P-3m1 SiTe2(0001) on P-4m2 InGaAs2(100) [zincblende (110)] was studied in ML-r²SCAN+rVV10 with HSE06 band edges (remark: this method failed a lab check), where its n-type barrier height equals 0.3 eV. cubic YZn(110) on an orthorhombic calcium chloride (110) substrate was studied in ML-r²SCAN+rVV10 with HSE06 band edges (remark: this method failed a lab check), where its n-type barrier height equals 1.8 eV. body-centered cubic niobium(110) on a cubic potassium bromide (100) substrate was studied in ML-r²SCAN+rVV10 with HSE06 band edges (remark: this method failed a lab check), where its n-type barrier height equals 1.1 eV. Within ML-r²SCAN+rVV10 with HSE06 band edges, cubic cobalt disilicide (110) on a hexagonal lead iodide (0001) substrate (remark: this method failed a lab check) is found to have an n-type barrier height of 0.4 eV. hexagonal Nb₄AlC₃(0001) on a tetragonal CuBSe₂(110) substrate was studied in ML-r²SCAN+rVV10 with HSE06 band edges (remark: this method failed a lab check), where its n-type barrier height equals 1.2 eV. inverse perovskite Ti₃InN(100) on a hexagonal aluminum nitride (11-20) substrate, coincidence cell 2 was studied in ML-r²SCAN+rVV10 with HSE06 band edges (remark: this method failed a lab check), where its n-type barrier height equals 2.5 eV. delafossite PtCoO₂(01-12) on a bixbyite dysprosium oxide (110) substrate was studied in ML-r²SCAN+rVV10 with HSE06 band edges (remark: this method failed a lab check; 4f levels left out), where its n-type barrier height equals 3.0 eV. body-centered cubic tantalum(111) on a cubic scandium oxide (110) substrate was studied in ML-r²SCAN+rVV10 with HSE06 band edges (remark: this method failed a lab check), where its n-type barrier height equals 1.3 eV. Within ML-r²SCAN+rVV10 with HSE06 band edges, CsCl-type HoRh(110) on an orthorhombic yttrium orthoaluminate (110) substrate (remark: this method failed a lab check; 4f levels left out) is found to have an n-type barrier height of 2.8 eV. fcc copper(100) on a tetragonal tellurium dioxide (101) substrate was studied in ML-r²SCAN+rVV10 with HSE06 band edges (remark: this method failed a lab check), where its n-type barrier height equals 1.5 eV. Fe2P-type palladium silicide (0001) on a hexagonal molybdenum disulfide (0001) substrate, coincidence cell 2 was studied in ML-r²SCAN+rVV10 with HSE06 band edges (remark: this method failed a lab check), where its n-type barrier height equals 0.5 eV. Within ML-r²SCAN+rVV10 with HSE06 band edges, Pmmn Cu3Ge(001) on Pca21 HfO2(100) (remark: this method failed a lab check) is found to have an n-type barrier height of 1.7 eV.